Output of a DFT surrogate for materials that may not exist (not calculations)

hafnium disilicide/AlGaN₂ (0001) interface | ML-r2SCAN with HSE06 band edges (remark: this method failed a lab check) | electron barrier: 0.94 eV
Nb₃In/6H-SiC (0001) interface | ML-r2SCAN with HSE06 band edges (remark: this method failed a lab check) | electron barrier: 0.70 eV
VIr/Cd₂SeTe (001) interface | ML-r2SCAN with HSE06 band edges (remark: this method failed a lab check) | electron barrier: 0.15 eV
YTe on Si(110), with segregated Sn | ML-r2SCAN with HSE06 band edges (remark: this method failed a lab check) | electron barrier: 0.51 eV
calcium/zinc oxide (0001) interface | ML-r2SCAN with HSE06 band edges (remark: this method failed a lab check) | electron barrier: -0.03 eV
Pt₂Ge/diamond (100) interface | ML-r2SCAN with HSE06 band edges (remark: this method failed a lab check) | electron barrier: 4.59 eV
NbAl3 on AlN(10-10) | ML-r2SCAN with HSE06 band edges (remark: this method failed a lab check) | electron barrier: 2.50 eV
tungsten diboride/zinc telluride (001) interface | ML-r2SCAN with HSE06 band edges (remark: this method failed a lab check) | electron barrier: 1.18 eV